Estimates, from a fitted model

# ML-estimated atomic volume [Å³]; ML-estimated formation energy [eV atom⁻¹]; ML-estimated T_m [kelvin]; ML-estimated linear thermal expansion coefficient [10⁻⁶/K]
HPbLa₂ON₃ (Pbca, No. 61) | 15.5, -1.25, 1300, 10.7
La₄As₃ | 28, -1.47, 2100, 12.4
BaCuGe₂O₆ (I4₁/acd, No. 142) | 14.3, -2.05, 1600, 7.8
P-1 MnZr3SO3 | 13.8, -2.56, 2100, 9.4
CsKSe (Cmcm, No. 63) | 40, -1.34, 980, 32.9
IrClO | 16.5, -0.64, 1100, 11.8
Sm₃Si₉B₃₆C (R3m, No. 160) | 10.3, -0.26, 2100, 4.7
Ta5AlSi2 | 16.0, -0.50, 2500, 7.6